# ML estimates (not calculations)

* Ba3P2S8 (barium orthothiophosphate) [P2_1/c, monoclinic]: ML-r2SCAN+rVV10 effective mass (holes) 1.28 m0
* Ba3Mn3Bi6Sb2S18 [I-42m]: ML-r2SCAN+rVV10 effective mass (holes) 3.7 m0